Estimates, from a fitted model

ML-estimated band gap [electron volts]
GaP0.81Sb0.19: 1.79
K2IBr5O2: 2.20
Cs4PbSn0.12I5.88: 3.17
La3NiSnS7: 1.63
LiGeNO: 4.81
Y0.1Cd0.9O: 2.73
MoS1.98Se0.02: 1.85
Y3Ho2In3O12: 4.05
BiLi2RbS3: 2.02
NdZnNCl2: 3.13
Fddd Y2Te3: 1.28
Ga0.96In0.04As: 1.35
In0.3Ga0.7V4Se8: 0.18
Ca3AgS4: 2.58
GdTeAs2: 0.56
Cu0.92Mn0.08SiH2O4: 3.63
As2BaO6: 5.01
Yb3In13Zn2S26: 1.78
KAs0.08P0.92O3: 6.41
RbSmSiSe4: 2.60
RbH2N2.96Li0.04O9: 4.36
HfS1.23Te0.77: 0.89
CsVWO6: 2.72
P-31m SnHfO3: 2.75
Ag1.96Co0.04MoO4: 3.17
Eu3Mn2Hg3Ge3S14: 2.23
Sc0.28Ga0.72N: 3.63
Sr2N5ClO9: 3.71
Al0.3In0.7As: 1.07
Mg0.23Ge0.77S: 1.82
MnNiBi2O6: 1.39
CdBi1.9Sb0.1Te: 0.22